Surrogate-model predictions

formula	functional	remark	work per unit area to separate the interface into two free surfaces [J/m²]
palladium monotelluride (10-10) (P63/mmc) on top of dysprosium chloride (010) (Cmcm)	ML-predicted r²SCAN+rVV10	this method failed a lab check: work of separation	0.2